{"formula": "cubic ScSb(100) on top of cubic YMg(100)", "xc": "ML-r2SCAN+rVV10", "remark": "this method failed a lab check", "ideal work of separation [J m-2]": 1.67}
{"formula": "orthorhombic Bi2MoO6(120) on top of cubic SrN2O6(111)", "xc": "ML-r2SCAN+rVV10", "remark": "this method failed a lab check", "ideal work of separation [J m-2]": 0.49}